Machine-learning estimates, not calculations

{"compound": "trigonal CaMg2N2(0001) with a tetragonal Ni2B(110) overlayer", "method": "ML-predicted r²SCAN+rVV10", "remark": "this method failed a lab check: work of separation", "work of separation (WoS) [J/m^2]": 2}
{"compound": "body-centered cubic W(110) with an orthorhombic Pd3Te2(110) overlayer", "method": "ML-predicted r²SCAN+rVV10", "work of separation (WoS) [J/m^2]": 3.8}
{"compound": "I4/mcm W5Si3(110) on R-3m PtCoO2(0001)", "method": "ML-predicted r²SCAN+rVV10", "work of separation (WoS) [J/m^2]": 6.5}
{"compound": "tetragonal Ag2BaGeS4(100) with a tetragonal NbP(001) overlayer", "method": "ML-predicted r²SCAN+rVV10", "remark": "this method failed a lab check: work of separation", "work of separation (WoS) [J/m^2]": 2.2}
{"compound": "rhombohedral Sb2Te2Se(0001) with a hexagonal AlN(0001)B overlayer", "method": "ML-predicted r²SCAN+rVV10", "work of separation (WoS) [J/m^2]": 0.6}
{"compound": "P63/mmc PdTe(0001) on R-3 La4Ti3O12(0001)", "method": "ML-predicted r²SCAN+rVV10", "remark": "this method failed a lab check: work of separation", "work of separation (WoS) [J/m^2]": 0.8}
{"compound": "α-SrTa2O6(100) with a cubic BP(110) overlayer", "method": "ML-predicted r²SCAN+rVV10", "work of separation (WoS) [J/m^2]": 1.2}
{"compound": "tetragonal YPO4(110) with a trigonal Ti2O(0001) overlayer", "method": "ML-predicted r²SCAN+rVV10", "remark": "this method failed a lab check: work of separation", "work of separation (WoS) [J/m^2]": 2}
{"compound": "hexagonal MoS2(0001) with a tetragonal KGa3(112) overlayer", "method": "ML-predicted r²SCAN+rVV10", "work of separation (WoS) [J/m^2]": 0.4}
{"compound": "cubic Cs2PtCl6(111) with a cubic BeS(111)B overlayer", "method": "ML-predicted r²SCAN+rVV10", "work of separation (WoS) [J/m^2]": 0.4}
{"compound": "CsCl-type TbMg(100) with an orthorhombic IrGe(001) overlayer", "method": "ML-predicted r²SCAN+rVV10", "work of separation (WoS) [J/m^2]": 3.6}
{"compound": "body-centered cubic Nb(110) with an orthorhombic IrGe(101) overlayer", "method": "ML-predicted r²SCAN+rVV10", "work of separation (WoS) [J/m^2]": 4.5}
{"compound": "TiO2(110) [P42/mnm] with an orthorhombic Ba2ZnBi2(110) overlayer", "method": "ML-predicted r²SCAN+rVV10", "work of separation (WoS) [J/m^2]": 0.8}
{"compound": "P63/mmc Mg(0001) on R-3m Ba3P2O8(01-15)", "method": "ML-predicted r²SCAN+rVV10", "remark": "this method failed a lab check: work of separation", "work of separation (WoS) [J/m^2]": 0.7}
{"compound": "I41/amd Mo2N(001) on P-3m1 Ba3MgNb2O9(01-11)", "method": "ML-predicted r²SCAN+rVV10", "remark": "this method failed a lab check: work of separation", "work of separation (WoS) [J/m^2]": 3.1}
{"compound": "orthorhombic BaBr2(100) with a face-centered cubic Al(100) overlayer", "method": "ML-predicted r²SCAN+rVV10", "remark": "this method failed a lab check: work of separation", "work of separation (WoS) [J/m^2]": 0.3}
{"compound": "trigonal Ac2O3(0001) with a hexagonal Sr(0001) overlayer", "method": "ML-predicted r²SCAN+rVV10", "remark": "this method failed a lab check: work of separation", "work of separation (WoS) [J/m^2]": 0.9}
{"compound": "cubic Ta3Al2C(100) with a cubic MgAu(100) overlayer", "method": "ML-predicted r²SCAN+rVV10", "work of separation (WoS) [J/m^2]": 3.2}
{"compound": "Fd-3m YPt2(111) on Pnma GdGaO3(110)", "method": "ML-predicted r²SCAN+rVV10", "remark": "this method failed a lab check: work of separation", "work of separation (WoS) [J/m^2]": 2.8}
{"compound": "R32 Ni3Se2(11-20) on P4132 Nb3Al2C(110)", "method": "ML-predicted r²SCAN+rVV10", "work of separation (WoS) [J/m^2]": 4.4}
{"compound": "rhombohedral Th3N4(0001) with a cubic ZrN(100) overlayer", "method": "ML-predicted r²SCAN+rVV10", "remark": "this method failed a lab check: work of separation", "work of separation (WoS) [J/m^2]": 1.9}
{"compound": "cubic HfW2(100) with a NaCl-type PaAs(100) overlayer", "method": "ML-predicted r²SCAN+rVV10", "work of separation (WoS) [J/m^2]": 3.1}
{"compound": "cubic BP(111)A with a rhombohedral Y2C(0001) overlayer", "method": "ML-predicted r²SCAN+rVV10", "remark": "this method failed a lab check: work of separation", "work of separation (WoS) [J/m^2]": 3}
{"compound": "tetragonal WSi2(110) with a D0a Cu3Al(100) overlayer", "method": "ML-predicted r²SCAN+rVV10", "work of separation (WoS) [J/m^2]": 3.6}